orthorhombic NiFe2O4(011) [spinel (111)] on top of orthorhombic MgSiN2(010)
functional: ML-r2SCAN+rVV10 with HSE06 band edges
valence offset (film less substrate): 0.29 eV

Ba3AsN (space group P63/mmc), N_i center
functional: ML-hybrid DFT (HSE06)
remark: further charges may be stable
transition level above valence band (+1/0): 0.66 eV

Na3AsSe4 (space group I-43m)
functional: ML-DD-r2SCANH with spin-orbit coupling
predicted band gap: 2.15 eV

ordered Sm2Si0.75Ge2.25O9 (space group P-1)
functional: ML-hybrid DFT (HSE06)
electronic permittivity: 3.32

Ba3HoRu2O9 (space group P63/mmc)
functional: ML-DFT (r2SCAN)
energy of formation: -2.55 eV/atom

CaBeSn(10-13) surface (space group P63/mmc)
functional: ML-DFT (r2SCAN)
work function: 3.42 eV

W(110) on TiSi2(010) (C49 structure)
functional: ML-r2SCAN+rVV10
remark: this method failed a lab check
work of separation: 4.47 J/m²

C4H5O3F3 (space group P-1)
functional: ML-r2SCAN+rVV10
mean electron mass: 5.4 m_e

TiCoSb (space group F-43m), vanadium at the Sb position
functional: ML-r2SCAN with HSE06 band edges
remark: further charges may be stable
transition level above valence band (+1/0): 0.43 eV

R-3c Ga2O3(01-12) on P-3m1 Rb2PtC2(10-10)
functional: ML-r2SCAN+rVV10 with HSE06 band edges
valence offset (film less substrate): -4.29 eV

PbLaSn2GeP3S12 (space group P1), neutral V_P center, P-rich limit
functional: ML-hybrid DFT (HSE06)
defect formation energy: 2.39 eV

Mg2SiO4 (space group Fd-3m), Cr_Mg center
functional: ML-hybrid DFT (HSE06)
remark: further charges may be stable
transition level above valence band (0/-1): 6.74 eV